A fitted model's guesses for known or invented materials (not calculations):

Formula & Symmetry & Theory & Debye temperature from the first moment of the phonon density of states [K] \\
\hline
Yb2Se2S & C2/m, #12 & ML-r²SCAN+rVV10 & 267 \\